Machine-learning estimates, not calculations

Calculations on the Nb_Al-Nb_Al pair in zinc-blende AlAs with estimated HSE06 (remark: shallow levels aren't counted) yield a +3/+2 level relative to the VBM of 0.07 eV.
Calculations on a vacant N site with one Co atom in an interstitial position as its nearest neighbour in bulk hexagonal BN with estimated HSE06 (remark: shallow levels aren't counted) yield a transition level for 0/-1 relative to the VBM of 5 eV.